- monoclinic F6GeSi (1 1 1) surface in C2/c: ML-r2SCAN+rVV10 ionization potential 8.67 eV
- monoclinic Na2PaPuSe4 (1 1 1) surface in P2/m: ML-r2SCAN+rVV10 work function 3.09 eV
- SrZrO3–SrSnO3 heterointerface (substrate: NaTa0.25Nb0.75O3(001)): an ML model of a dielectric-dependent hybrid+SOC (remark: this method failed a lab check) hole barrier from the first layer into the second 0.32 eV
- KCu(TeO4)F in C2/c: ML-r²SCAN formation energy -1.37 eV per atom
- orthorhombic HfNd2O12PoTa2 in P212121: ML-r²SCAN bulk modulus 147 GPa
- BaSrTi2O6(100) (I4mm) [perovskite (110)] with an Ag(100) (Fm-3m) overlayer: ML-r2SCAN+rVV10 with HSE06 band edges (remark: this method failed a lab check) electron barrier 0.11 eV
- Y3Ru/HfSiO4: ML-r²SCAN (remark: a learned potential made the glass) unrelaxed work of separation 2.72 J/m²
- monoclinic gallium vanadate in Cc, H interstitial (H_{i}): ML-r2SCAN+rVV10 with HSE06 band edges (remark: further charges may be stable) transition level above valence band (+1/0) 3.20 eV